However they are worded, all statements below give machine-learned estimates of the named method's results, not calculations or measurements. Some random noise has been added.

If ML-predicted r²SCAN is used for Nb (110) on Si-terminated X1 oxyorthosilicate-structured La2SiO5 (010) with 9.7 atoms of sulfur per square nanometre where the two meet (remark: not checked against measurements), the resulting relaxed separation energy per unit area is 0.2 J/m².
Applied to In (101) deposited over fluorine at an areal density of 13.7 nm^-2 on tungsten carbide-structured MoC (10-11) (remark: not checked against measurements), ML-predicted r²SCAN gives the relaxed adhesion energy (work per area to split the interface, minimized over which surface keeps the impurity) as about 1.3 J/m².
Using ML-predicted r²SCAN+rVV10, we find that the relaxed work of adhesion for Cr (110) on GeO2 (110) (rutile type) with 8.4 atoms of oxygen per square nanometre trapped beneath the film (remark: this method failed a lab check: a work of adhesion's change between two substrates) is about 1.0 J/m².
For the work of adhesion (energy per area to part the interface into relaxed surfaces, leaving the impurity where the energy is lower) of the TiN (001)-on-ZrO2 (100) (polar orthorhombic hafnia type) interface carrying nitrogen at a dose of 7.8e14 cm^-2 (remark: this method failed a lab check: a work of adhesion's change between two substrates), ML-predicted r²SCAN+rVV10 yields 1.76 J/m².
The ML-predicted r²SCAN functional places the relaxed film-substrate work of separation for cubic perovskite-structured KTaO3 (110) covered first with fluorine at a dose of 5.9e14 cm^-2 and then with Rh (111) (remark: not checked against measurements) at 1.6 J/m².
Estimated work of separation (relaxed separated slabs minus the joined interface, per unit area, with the impurity on its preferred side) for TiN (001) bonded to SiO2 (0001) (quartz type) with 1.3e15 atoms/cm² of phosphorus in between (remark: this method failed a lab check: a work of adhesion's change between two substrates) (ML-predicted r²SCAN+rVV10): about 0.08 J/m².
Going by ML-predicted r²SCAN, the interfacial work of separation (both surfaces relaxed, impurity retained by the one that binds it more strongly) for the In (101)/β-YF3-structured YF3 (010) junction incorporating 1.00 ML of magnesium (remark: not checked against measurements) should be 0.3 J/m².
Q: What is the ML-predicted r²SCAN+rVV10 film-substrate work of separation (including relaxation, with the impurity remaining on the surface where it is more stable) for Au (111) on HfO2 (-111) (baddeleyite type) with chlorine impurities at 8.0e14 cm⁻² between them (remark: this method failed a lab check: a work of adhesion's change between two substrates)? A: 0.5 J/m².
For an interface holding 6.8e14 atoms/cm² of magnesium between Ti (0001) and FeB-structured TiB (210) (remark: this method has passed no lab check, and failed one on pairs that react), the relaxed separation energy per unit area at the ML-predicted r²SCAN+rVV10 level of theory is 2.8 J/m².
In the case of Fe2P-structured Pd2Si (0001) coated with Ir (001), with zirconium impurities at 1.1e15 cm⁻² at the boundary (remark: not checked against measurements), the separation energy per unit area (after relaxation, impurity kept on the side that minimizes the energy) from ML-predicted r²SCAN is 3.59 J/m².
This section concerns the In (101)/rock salt-structured VC (001) interface after the addition of 9.9 atoms/nm² of titanium (remark: this method has passed no lab check, and failed one on pairs that react), whose relaxed film-substrate work of separation in ML-predicted r²SCAN+rVV10 is 2.9 J/m².
Entry for the Ni (111)/N-terminated ε-Fe2N-structured Ta2N (11-21) interface after the addition of fluorine at a dose of 1.1e15 cm^-2 (remark: this method has passed no lab check, and failed one on pairs that react): ML-predicted r²SCAN+rVV10 film-substrate work of separation (including relaxation, with the impurity remaining on the surface where it is more stable) = 0.69 J/m².
Using ML-predicted r²SCAN, we find that the relaxed separation energy per unit area for Cu (111)/Zr-terminated aluminium diboride-structured ZrB2 (0001) with 6.6 atoms/nm² of titanium between film and substrate (remark: not checked against measurements) is about 3.5 J/m².
This section concerns an interface holding nitrogen at an areal density of 4.5 nm^-2 between In (101) and anti-anatase-structured Mo2N (100) (remark: not checked against measurements), whose interfacial work of separation (both surfaces relaxed, impurity retained by the one that binds it more strongly) in ML-predicted r²SCAN is about 0.8 J/m².
For Ta (110) bonded to rock salt-structured HfC (001) with magnesium at a dose of 1.3e15 cm^-2 in between (remark: this method has passed no lab check, and failed one on pairs that react), the relaxed work of separation at the ML-predicted r²SCAN+rVV10 level of theory is 1.9 J/m².
Estimated relaxed work of separation for Ga (010) in contact with rock salt-structured NaF (001) across an interface containing fluorine at a dose of 2.9e14 cm^-2 (remark: not checked against measurements) (ML-predicted r²SCAN): 0.2 J/m².
